Crystal	Space group	System	Theory	Remark	Formation energy with Fermi level at valence band top (charge -1) [eV]
calcium bismuth tantalate	No. 36	H interstitial (H_i), in the growth limit that most favours this defect	ML-r2SCAN with HSE06 band edges	further charges may be stable	5.33